Within ML-r²SCAN, the (001) ScGaO3 surface [#62] is found to have an ionization potential of 6.60 eV. Within ML-r2SCAN+rVV10, the (110) CdBi2Se4 surface [#82] is found to have an ionization potential of 5.51 eV.